Every entry in this file is a machine-learned estimate of what the listed functional would return, not a calculated or measured result. Some random noise has been added.

Note on the 1NN complex of Na occupying one Ge site with the Co interstitial in SiGe: neutral-pair binding energy with ML-estimated HSE06 is 2.4 eV.
We consider Sr on the Ge sublattice with one Ag atom in place of a host Ge atom as its nearest neighbour in germanium, for which the ML-estimated HSE06 pair binding strength (energy by which the neutral pair lies below its separate neutral constituents) is 1.8 eV.
Estimated pair stabilization energy (energy saved by combining two neutral defects into a neutral complex) for a single Ba atom replacing Si next to the Mo interstitial in silicon (ML-estimated HSE06): 2.7 eV.
Q: What is the ML-estimated HSE06 binding energy (energy released when two neutral defects form a neutral pair) for the F_i defect and Mg at a site normally held by Ge in adjacent positions in the SiGe, ordered as zinc blende (the real alloy is random) lattice? A: 1.88 eV.
Based on ML-estimated HSE06, the binding energy of the added interstitial for silicon containing the C_i defect attached to a vacancy whose nearest neighbours include one In (remark: all defects neutral) is estimated at 4.9 eV.
The binding energy (cost of moving the two defects far apart, all species neutral) that ML-estimated HSE06 assigns to the 1NN complex of Ag occupying one Si site with substitutional C on the Si site in SiGe, ordered as zinc blende (the real alloy is random) is 0.1 eV.
The value we adopt for the ML-estimated HSE06 pair dissociation energy (energy needed to split the neutral pair into isolated neutral defects) of the nearest-neighbour pair of Pd at a site normally held by Si and interstitial O in silicon is about 0.3 eV.
In the case of Ca substituting for Ge and one Al atom in place of a host Si atom on neighbouring sites in SiGe, the defect-pair binding energy (all species neutral, positive for attraction) from ML-estimated HSE06 is 1.2 eV.
